amorphous Ti46H49N5 at 1.900 g/cm³ was studied in ML-r2SCAN+rVV10 (remark: a learned potential made the glass), where its formation energy equals -0.53 eV atom⁻¹.

Within ML-r2SCAN, Ca₀.₅₄Zr₀.₂Pd₀.₁₉Ti₀.₀₇ glass (remark: a learned potential made the glass) is found to have a formation energy of -0.07 eV atom⁻¹.